We used a machine-learned model to estimate what the named method would give for every value below; these are not calculations or measurements. Some random noise has been added.

The predicted relaxed work of separation (impurity left on the energetically preferred surface) for Ag(111) on Nb2O5(111) with 7.9 B atoms per square nanometre between them (remark: this method failed a lab check: a work of adhesion's change between two substrates), using ML-estimated r2SCAN+rVV10, is 1.09 J/m2.
For reference, the ML-estimated r2SCAN relaxed adhesion energy (work per area to split the interface, minimized over which surface keeps the impurity) for RuAl(110) on WB(112) with 13.0 atoms of C per square nanometre between them (remark: not checked against measurements) is 2.74 J/m2.
[ML-estimated r2SCAN+rVV10] The interfacial work of separation for the Cr(110)/Pd2Si(11-21) stack with Cr at 0.19 monolayer coverage between the layers (remark: this method has passed no lab check, and failed one on pairs that react) is about 3.4 J/m2.
In the ML-estimated r2SCAN+rVV10 description of an overlayer of CuPd(110) on α-cristobalite-structured SiO2(111) with F at an areal density of 12.4 nm^-2 at the buried interface (remark: this method failed a lab check: a work of adhesion's change between two substrates), the work of separation after relaxation is about 0.89 J/m2.
Within the ML-estimated r2SCAN approximation, the relaxed work of separation (cost per unit area of detaching the film, with the impurity on the more favourable face) for the Sb(0001)/C54-structured TiSi2(001) interface with H at 1.89 monolayer coverage (remark: not checked against measurements) takes the value about 0.3 J/m2.
Going by ML-estimated r2SCAN+rVV10, the relaxed adhesion energy (work per area to split the interface, minimized over which surface keeps the impurity) for the TiN(001)/Ta2C(01-12) interface after the addition of Mg at 7.4 atoms per nm² (remark: this method has passed no lab check, and failed one on pairs that react) should be 1.3 J/m2.
The ML-estimated r2SCAN+rVV10 data give the interfacial work of separation for the interface between Sn(100) and NbC(001) containing 0.67 ML of Al (remark: this method has passed no lab check, and failed one on pairs that react) as 1.5 J/m2.
For the interfacial work of separation (both surfaces relaxed, impurity retained by the one that binds it more strongly) of YF3(010) coated with Pt(111), with 9.9e14 O atoms per square centimetre at the boundary (remark: this method failed a lab check: a work of adhesion's change between two substrates), ML-estimated r2SCAN+rVV10 yields 0.61 J/m2.
The short answer is that the ML-estimated r2SCAN+rVV10 relaxed separation energy per unit area for the Nb(110)/MgO(001) interface after the addition of 7.1e14 B atoms per square centimetre (remark: this method failed a lab check: a work of adhesion's change between two substrates) is 1.0 J/m2.
The ML-estimated r2SCAN number for the relaxed work of separation (cost per unit area of detaching the film, with the impurity on the more favourable face) of a layer of Ti(0001) on a substrate of LaScO3(010) with S at 6.1 atoms per nm² sandwiched between them (remark: not checked against measurements) is 1.4 J/m2.
We consider NaCl(001) coated with Cr(110), with Mn impurities at 8.6e14 cm⁻² at the boundary (remark: this method failed a lab check: a work of adhesion's change between two substrates), for which the ML-estimated r2SCAN+rVV10 interfacial work of separation is 1.2 J/m2.
For a system consisting of Ca(001) bonded to B-terminated ZrB2(0001) with F at a dose of 9.6e14 cm^-2 in between (remark: not checked against measurements), the ML-estimated r2SCAN relaxed interfacial work of separation is 3.1 J/m2.
Applied to Cu(111) on corundum-structured Al2O3(0001) with a sheet density of 5.1e14 Zr atoms per cm² trapped beneath the film (remark: this method failed a lab check: a work of adhesion's change between two substrates), ML-estimated r2SCAN+rVV10 gives the work of adhesion (energy per area to part the interface into relaxed surfaces, leaving the impurity where the energy is lower) as 2.9 J/m2.
The ML-estimated r2SCAN+rVV10 work of separation (relaxed, with the impurity staying on whichever surface gives the lower energy) for Nb(110)/Mo2C(111) with N at an areal density of 13.3 nm^-2 between film and substrate (remark: this method has passed no lab check, and failed one on pairs that react) is 1.4 J/m2.
ML-estimated r2SCAN | Ga(010) on WSi2(001) with P impurities at 2.2e14 cm⁻² trapped beneath the film (remark: not checked against measurements) | work of separation (relaxed, with the impurity staying on whichever surface gives the lower energy) | 1.27 J/m2
